Sr2CuNi4SnF16 in #14 by ML-HSE06 → predicted bandgap 2.80 eV
CsZnScO3 in #63 by ML-r2SCAN+rVV10 → effective mass (holes) 2.08 m_e
HoAgS2 in #113, at 300 kelvin by ML-r2SCAN+rVV10 → κ_lat without phonon-isotope scattering 1.72 W m⁻¹ K⁻¹
1L WSSe (S side down)/titanium carbide (100) by ML-r2SCAN+rVV10 → unrelaxed interfacial cleavage energy 0.43 J/m^2
Mg3ScN3 in #10 by ML-HSE06 → predicted bandgap 2.52 eV
Pd3Sc2S6 in I-43m, (100) surface by ML-r2SCAN → ionization energy 5.65 eV
zirconia/crystalline Mo3MnC4 interface, with 4.5 O/nm² at the interface by ML-r2SCAN (remark: a learned potential made the glass) → work of separation with slabs frozen at the interface geometry 3.04 J/m^2
amorphous SiO2/HfO2 with an oxide layer of 75% Ti and 25% In by ML-r2SCAN (remark: a learned potential made the glass; this method failed a lab check; the HfO2 is largely crystalline) → threshold voltage shift ΔVth -0.088 V